Estimates for ideal, clean interfaces

Pt(110) deposited on monoclinic MoO<sub>2</sub>(100) was studied in surrogate r²SCAN+rVV10, where its interface separation energy equals 2.17 J m-2.